## TiN2Si4 in Immm
ML-r2SCAN results
reflectance (λ = 633 nm): 45.4 %

## Cr2Rh2N in R-3m
ML-r2SCAN results
reflectance (λ = 633 nm): 66.8 %

## Mg4Zn12Ga2Pt9 in C2/m
ML-r2SCAN results
reflectance (λ = 633 nm): 68.4 %

## CaPtSb in P-6m2
ML-r²SCAN+rVV10 results
reflectance (λ = 633 nm): 35.7 %

## C14 Laves phase Mg2Cu3Si
ML-r2SCAN results
reflectance (λ = 633 nm): 59.7 %

## RhIr2Sn3 in Amm2
ML-r2SCAN results
reflectance (λ = 633 nm): 54.6 %

## V12PtGa3 in Pmmm
ML-r2SCAN results
reflectance (λ = 633 nm): 63.7 %

## MnCo6Ir2 in P-31m
ML-r²SCAN+rVV10 results
reflectance (λ = 633 nm): 62.5 %

## ZrTaRh in Imma
ML-r2SCAN results
reflectance (λ = 633 nm): 60.4 %

## Zr6V3Co19Ni2 in Cmmm
ML-r2SCAN results
reflectance (λ = 633 nm): 61.0 %

## ThNiAu in P-62m
ML-r2SCAN results
reflectance (λ = 633 nm): 56.6 %

## Zn7SnGe2 in Cmmm
ML-r2SCAN results
reflectance (λ = 633 nm): 70.8 %